Predictions of a model fitted to DFT for materials that may not exist

Crystal; Functional; Remark; Density [g/cm³]
a-Al24.4B18.4O43.5N13.7; ML-r2SCAN+rVV10; a learned potential made the glass; 2.7